Machine-learning estimates, not calculations

Task: estimate the estimated r²SCAN+rVV10 result for Pd(111) (Fm3̄m) grown on InGaN₂(010) (Pmc2₁) [wurtzite (10-10)] (remark: this method failed a lab check: work of separation).
Answer: W_sep 2.65 J/m²

Task: estimate the estimated r²SCAN+rVV10 result for PaIr₃(100) (Pm3̄m) grown on In(101) (I4/mmm).
Answer: W_sep 3.59 J/m²

Q: What does estimated r²SCAN+rVV10 give for PrMg₂(111) (Fd3̄m) grown on Ni₃P(110) (I4̄)?
A: The W_sep is 2.66 J/m².

Q: What does estimated r²SCAN+rVV10 give for CuAu(101) in contact with PbF₂(111) (fluorite structure) (remark: this method failed a lab check: a work of adhesion's change between two substrates)?
A: The W_sep is 0.66 J/m².

Q: What does estimated r²SCAN+rVV10 give for Bi₄O₇(010) (P1̄) grown on KMgF₃(100) (Pm3̄m)?
A: The W_sep is 0.27 J/m².

Q: What does estimated r²SCAN+rVV10 give for Pm-3m LaPd3(111) on F-43m CdS(110) (remark: this method failed a lab check: work of separation)?
A: The W_sep is 1.39 J/m².

Task: estimate the estimated r²SCAN+rVV10 result for Pd(001) in contact with MoB₂(101̄4) (rhombohedral MoB₂ structure) (remark: this method has passed no lab check, and failed one on pairs that react).
Answer: W_sep 3.97 J/m²

Task: estimate the estimated r²SCAN+rVV10 result for CuAlS₂(101) (I4̄2d) grown on La₂O₃(110) (Ia3̄).
Answer: W_sep 1.5 J/m²

Task: estimate the estimated r²SCAN+rVV10 result for C2/m Hf2Te(001) on P-62m CaP(10-10) (remark: this method failed a lab check: work of separation).
Answer: W_sep 1.65 J/m²

Q: What does estimated r²SCAN+rVV10 give for TiGe₂(010) (Fddd) grown on NdB₆(111) (Pm3̄m)?
A: The W_sep is 1.61 J/m².

Task: estimate the estimated r²SCAN+rVV10 result for Li(110) in contact with MoSi₂(001) (molybdenum disilicide structure) (remark: this method has passed no lab check, and failed one on pairs that react).
Answer: W_sep 2.29 J/m²

Task: estimate the estimated r²SCAN+rVV10 result for P63/mmc Cd(0001) on P-3m1 Ac2O3(0001) (remark: this method failed a lab check: work of separation).
Answer: W_sep 0.69 J/m²

Task: estimate the estimated r²SCAN+rVV10 result for Fm-3m Pt(110) on R-3m NaInSe2(01-12) (remark: this method failed a lab check: work of separation).
Answer: W_sep 2.16 J/m²

Q: What does estimated r²SCAN+rVV10 give for Ti₂O(011̄1) (P3̄m1) grown on Sr(101̄1) (P6₃/mmc)?
A: The W_sep is 1.27 J/m².

Task: estimate the estimated r²SCAN+rVV10 result for Pt(111) in contact with C-terminated WC(0001) (tungsten carbide structure) (remark: this method has passed no lab check, and failed one on pairs that react).
Answer: W_sep 4.65 J/m²

Task: estimate the estimated r²SCAN+rVV10 result for LaS(100) (Fm3̄m) grown on RbTmS₂(0001) (R3̄m) (remark: this method failed a lab check: work of separation).
Answer: W_sep 0.21 J/m²